Approximate values from a learned model for possibly hypothetical materials

Crystal  Method  Remark  W_sep [J/m^2]
bilayer ScCl₃  ML-r2SCAN+rVV10  this method failed a lab check  0.162
bilayer YBr₃  ML-r2SCAN+rVV10  this method failed a lab check  0.160
bilayer Nb₃RhSe₈  ML-r2SCAN+rVV10  this method failed a lab check  0.356
bilayer Nb₃Br₈  ML-r2SCAN+rVV10  this method failed a lab check  0.235
bilayer CoTe  ML-r2SCAN+rVV10  this method failed a lab check  0.368
bilayer PbBr₂  ML-r2SCAN+rVV10  this method failed a lab check  0.200
bilayer Sr₂FeO₃Br  ML-r2SCAN+rVV10  this method failed a lab check  0.324
bilayer SrBr₂(H₂O)₂  ML-r2SCAN+rVV10  this method failed a lab check  0.472
bilayer MnCuP2S6  ML-r2SCAN+rVV10  this method failed a lab check  0.258
bilayer CoO(OH)  ML-r2SCAN+rVV10  this method failed a lab check  0.877
bilayer ErS3  ML-r2SCAN+rVV10  this method failed a lab check  0.357
bilayer CrPSe₃  ML-r2SCAN+rVV10  this method failed a lab check  0.287
bilayer BiHBr  ML-r2SCAN+rVV10  this method failed a lab check  0.238
bilayer CrPSe₄  ML-r2SCAN+rVV10  this method failed a lab check  0.266
bilayer LaI₂  ML-r2SCAN+rVV10  this method failed a lab check  0.211
bilayer PuHCl  ML-r2SCAN+rVV10  this method failed a lab check  0.307